Estimated by a model fitted to DFT

With surrogate HSE06, we obtain for the Br_O-V_O pair carrying total charge +1 in HfO2 (monoclinic) an energy barrier for diffusion (excluding formation) of 3.05 eV.
Calculations on the first-neighbour pair formed by the Cl_Si substitutional defect and H at an interstitial site in 3C-SiC with ML-predicted HSE06 yield a pair binding energy at total charge +2 of 1.48 eV.
With ML-predicted DFT-HSE06, we obtain for an interstitial vanadium atom adjacent to a Ga interstitial in GaN a binding energy of the complex (> 0 is attractive) for Fermi level at the valence band maximum of -2.92 eV.
With surrogate HSE06, we obtain for Ge on Si's site next to interstitial Be in silicon a binding energy of the +2 complex of -0.04 eV.
With ML-r2SCAN, we obtain for interstitial Ba atoms carrying total charge +2 in Ga2O3 (β-phase) a migration energy of 1.16 eV.
Calculations on Br migration by the interstitial mechanism in CaF2 (Fm-3m) (fluorite-type, charge -1) with estimated r2SCAN yield a migration energy of 1.34 eV.
Calculations on a nearest-neighbor pair of a Cl interstitial and Si in place of one O atom in monoclinic ZrO2 (P21/c) with surrogate HSE06 yield an association energy for Si_O(0) + Cl_i(0) → Si_O–Cl_i(0) of 1.3 eV.
Calculations on a nearest-neighbor pair of an extra, interstitial beryllium atom and aluminum substituting for germanium in diamond-cubic Ge (Fd-3m) with ML-HSE06 yield a binding energy for all-neutral constituents of 0.89 eV.
Calculations on I occupying one O site directly beside Ga at a site normally held by O in B4 ZnO with ML-HSE06 yield a complex binding energy with E_F at the valence band's top of -0.73 eV.
With surrogate HSE06, we obtain for the nearest-neighbour pair of N on the O sublattice and Mn occupying one Al site in alpha-Al2O3 (R-3c) a binding energy (attraction positive) for Mn_Al(-1) + N_O(-1) → Mn_Al–N_O(-2) of -0.65 eV.
Calculations on a vacancy left by a missing La atom with substitutional O on the Al site as its nearest neighbour in rhombohedral LaAlO3 with ML-HSE06 (remark: shallow levels aren't counted) yield a ε(0/-1) above the valence band maximum of 0.71 eV.
With surrogate HSE06, we obtain for Ga on P's site next to Na on In's site in zinc-blende InP (F-43m) (remark: shallow levels aren't counted) a (0/-1) level measured from the valence band maximum of 0.76 eV.
Calculations on antisite silicon on the oxygen sublattice neighboring a vanadium interstitial defect in α-quartz SiO<sub>2</sub> with ML-predicted HSE06 hybrid DFT (remark: shallow levels aren't counted) yield a (2+/+) charge transition level above the VBM of 2.25 eV.
Calculations on the Ga_In-Ni_i pair in bixbyite In2O3 (Ia-3) with ML-HSE06 yield a pair binding energy (Ga_In(0) + Ni_i(+2) → Ga_In–Ni_i(+2)) of 0.41 eV.
Calculations on a hafnium-on-zinc substitution neighboring an interstitial vanadium atom in ZnGaInO₄ (P2/m) (alloy with ordered site occupancy) with ML-predicted HSE06 (remark: shallow levels aren't counted) yield an E(+3/+2) - E_VBM of 2.08 eV.
Calculations on the nearest-neighbour pair of La on the Ge sublattice and substitutional Be on the Ge site in rutile GeO2 (P42/mnm) with ML-predicted HSE06 (remark: shallow levels aren't counted) yield a ε(0/-1) − E_V of 1.16 eV.
With ML-HSE06, we obtain for one S atom in place of a host C atom and a single Ca atom replacing C on neighbouring sites in diamond a binding energy (attraction positive) for Ca_C(-1) + S_C(+2) → Ca_C–S_C(+1) of 4.53 eV.